Q: What does ML-r²SCAN give for In6NaY (P4/mmm)?
A: The plasma frequency is 6.03 eV.

Task: estimate the ML-r²SCAN result for Co2VO6 (I4/mmm).
Answer: plasma frequency 1.63 eV

Q: What does ML-r²SCAN give for SrRh3SiGa (Cmcm)?
A: The plasma frequency is 3.30 eV.

Task: estimate the ML-r²SCAN result for Rh2Hf7B11 (I4/mcm).
Answer: plasma frequency 2.52 eV

Q: What does ML-r²SCAN give for GaZnRh2Sc4 (R-3m)?
A: The plasma frequency is 4.32 eV.

Task: estimate the ML-r²SCAN result for Mg3OsC4 (Immm).
Answer: plasma frequency 3.14 eV

Task: estimate the ML-r²SCAN result for Ca2MgZn2 (Immm).
Answer: plasma frequency 5.17 eV

Q: What does ML-r²SCAN give for Mg3Zr (P4/mmm)?
A: The plasma frequency is 4.08 eV.

Q: What does ML-r²SCAN give for BiSnSc6Zr3C5 (Cmcm)?
A: The plasma frequency is 2.50 eV.

Q: What does ML-r²SCAN give for Cu12GaZnAl2Sr4 (C2/m)?
A: The plasma frequency is 3.65 eV.

Q: What does ML-r²SCAN give for Sn6Ga7 (R-3m)?
A: The plasma frequency is 8.04 eV.

Task: estimate the ML-r²SCAN result for Mo3Cr2Al2Ti (Fmmm).
Answer: plasma frequency 2.72 eV